Estimates for ideal, clean interfaces

At the estimated r2SCAN+rVV10 level, CuZn(110) deposited on yttrium orthosilicate (−111) (remark: this method failed a lab check: a work of adhesion's change between two substrates) shows an interfacial work of separation of 0.98 J m-2.
According to estimated r2SCAN+rVV10, Fm-3m Cu(110) on I41/amd Sn(100) has an interfacial work of separation of 2.25 J m-2.
According to estimated r2SCAN+rVV10, antifluorite dirhodium phosphide (110) grown on cubic LaRu2(110) has an interfacial work of separation of 3.58 J m-2.
According to estimated r2SCAN+rVV10, Pm-3m NdB6(111) on P21/m TaSe3(10-1) has an interfacial work of separation of 0.54 J m-2.